Machine-learning estimates for real and hypothetical materials (not first-principles results)

A substitutional Ni impurity at the Zn site in AgCuZnSnTe₄ [#82] was studied in ML-r2SCAN+rVV10 with HSE06 band edges (remark: further charges may be stable), where its transition level above valence band (0/-1) equals 0.33 eV. Within ML-HSE06, a vacant Si site in Er₂Si₂O₇ [#12] (remark: further charges may be stable; 4f levels left out) is found to have a transition level above valence band (+1/0) of 2.39 eV. Within ML-r2SCAN, KW₅GaS₉ [#2] is found to have an energy of formation of -0.85 eV/atom. Within ML-r2SCAN, the (0001) surface of MgSnF6 [R-3] is found to have an ionization energy of 10.23 eV.